BaPd$_2$Zn$_2$ in Fddd, neutral Ba vacancy, Ba-rich | ML-r2SCAN+rVV10 | formation energy: 3.2 eV
Sr$_2$Mg$_4$B$_3$P$_3$N$_{12}$ in P1, neutral B vacancy, B-rich | ML-r²SCAN | formation energy: 6.1 eV
BaCu$_3$Ga$_2$ in Cmcm, neutral Ga vacancy, Ga-rich | ML-r²SCAN | formation energy: 1.5 eV
Co3As4P2O18 in P-1, neutral O vacancy, O-rich | ML-r2SCAN+U | formation energy: 1.9 eV
SnCuS$_3$ in P2$_1$/c, neutral Cu vacancy, Cu-rich | ML-r²SCAN | formation energy: 1.3 eV
Y$_6$Pd$_2$Ag in Immm, neutral Y vacancy, Y-rich | ML-r²SCAN | formation energy: 1.8 eV
GaSi$_2$SbTe$_2$O$_{14}$ in P-1, neutral Sb vacancy, Sb-rich | ML-r²SCAN | formation energy: 11.4 eV
Cr$_2$ZrO$_8$ in Pmn2$_1$, neutral O vacancy, O-rich | ML-r²SCAN | formation energy: 2.6 eV
BaLa$_2$In$_2$ in P4/mbm, neutral In vacancy, In-rich | ML-r²SCAN | formation energy: 1.7 eV
Sc$_2$HfSiN$_4$ in P-6m2, neutral N vacancy, N-rich | ML-r²SCAN | formation energy: 3.5 eV
FeN2 in Pnnm, neutral Fe vacancy, Fe-rich | ML-r²SCAN | formation energy: 1.8 eV
PdPtCuGa in Pmmm, neutral Cu vacancy, Cu-rich | ML-r²SCAN | formation energy: 1.0 eV